Values estimated by a neural network for known or invented materials.

Crystal	Space group	Case	Method	Remark	Result
BiBa6Te2	I-4m2	-	ML-DFT-r2SCAN	-	formation enthalpy -1.20 eV per atom
scheelite-type calcium selenate	-	N_O	ML-r2SCAN with HSE06 band edges	further charges may be stable	transition level ε(0/+) measured from the VBM 2.37 eV
amorphous PSeS (atomic ratio P:Se:S = 31:29:40)	-	-	ML-r2SCAN+rVV10	a learned potential made the glass	density 2.85 g/cc
ML Sb₂Te₃ contacted by CuZn(110)	-	-	ML-r2SCAN+rVV10	-	energy per unit area to separate the interface into unrelaxed slabs 0.82 J/m2